Mg4Be6In3SbP8 (P4/mmm) | ML-r²SCAN+rVV10 | B_0: 66 GPa
MnRuP (Pnma) | ML-r2SCAN | B_0: 178 GPa